Surrogate-model predictions

crystal; theory; remark; result
orthorhombic Pd3S(111) on an orthorhombic NiB(010) substrate; ML-estimated r²SCAN+rVV10; -; work of separation (WoS) 3.33 J/m^2
cubic Pb(100) on a rhombohedral TlErS2(0001) substrate; ML-estimated r²SCAN+rVV10; this method failed a lab check: work of separation; work of separation (WoS) 0.3 J/m^2
hexagonal Zr5Al3C(10-11) on a tetragonal TaO2(100) substrate; ML-estimated r²SCAN+rVV10; -; work of separation (WoS) 2.22 J/m^2
I41/amd CaCrO4(100) on P63/mmc LaSeF(0001); ML-estimated r²SCAN+rVV10; -; work of separation (WoS) 0.58 J/m^2
Fm-3m SrS(100) on Pm-3m Na3OCl(110); ML-estimated r²SCAN+rVV10; -; work of separation (WoS) 0.53 J/m^2
Ibam SiSe2(110) on I4/mcm AgAuF4(100); ML-estimated r²SCAN+rVV10; -; work of separation (WoS) 0.34 J/m^2
Pnma BaCu2S2(001) on Fm-3m Li3Sb(111); ML-estimated r²SCAN+rVV10; -; work of separation (WoS) 1.14 J/m^2
Fd-3m LuRh2(110) on Fd-3m LiGa(100); ML-estimated r²SCAN+rVV10; -; work of separation (WoS) 3.1 J/m^2
Pmn21 Cu2MgSiS4(010) on P-3m1 Pr2O2S(01-11); ML-estimated r²SCAN+rVV10; -; work of separation (WoS) 0.55 J/m^2
cubic Na2Te(111) on a cubic PbS(100) substrate; ML-estimated r²SCAN+rVV10; -; work of separation (WoS) 0.41 J/m^2
Im-3m W(110) on I41md NbP(001); ML-estimated r²SCAN+rVV10; -; work of separation (WoS) 4.9 J/m^2
rhombohedral Al2O3(0001) on a rhombohedral RbLuSe2(10-14) substrate; ML-estimated r²SCAN+rVV10; -; work of separation (WoS) 1.16 J/m^2
cubic MgAu(100) on a trigonal Ag2F(10-10) substrate; ML-estimated r²SCAN+rVV10; -; work of separation (WoS) 2.91 J/m^2
hexagonal YGa2(10-11) on a tetragonal Zr3Te(110) substrate; ML-estimated r²SCAN+rVV10; -; work of separation (WoS) 3.04 J/m^2
La(001) on Ti2N(101) (anti-rutile structure); ML-estimated r²SCAN+rVV10; this method has passed no lab check, and failed one on pairs that react; interfacial cleavage energy 2.45 J/m^2
ε-TaN-structured TaN(11−20) with a Be(0001) overlayer; ML-estimated r²SCAN+rVV10; this method has passed no lab check, and failed one on pairs that react; interfacial cleavage energy 1.95 J/m^2
cubic YH2(110) on an orthorhombic MoGe2(101) substrate; ML-estimated r²SCAN+rVV10; -; work of separation (WoS) 2.22 J/m^2
cubic K(110) on a cubic BN(110) substrate; ML-estimated r²SCAN+rVV10; this method failed a lab check: work of separation; work of separation (WoS) 0.92 J/m^2
P63/mcm Sc5Si3(10-10) on R-3 CaSnO3(01-12); ML-estimated r²SCAN+rVV10; this method failed a lab check: work of separation; work of separation (WoS) 3.04 J/m^2
P63/mmc YSF(10-10) on Fm-3m MgO(100); ML-estimated r²SCAN+rVV10; -; work of separation (WoS) 0.51 J/m^2
W(110) (Im-3m) on a cubic LiZn(111) substrate; ML-estimated r²SCAN+rVV10; -; work of separation (WoS) 2.95 J/m^2
cubic Cu3Au(110) on a trigonal BeF2(10-11) substrate; ML-estimated r²SCAN+rVV10; this method failed a lab check: work of separation; work of separation (WoS) 0.62 J/m^2
orthorhombic CaH2(001) on a trigonal Pd3P2S8(0001) substrate; ML-estimated r²SCAN+rVV10; -; work of separation (WoS) 0.24 J/m^2
rhombohedral UO2F2(0001) on a cubic InP(111)B substrate; ML-estimated r²SCAN+rVV10; -; work of separation (WoS) 0.26 J/m^2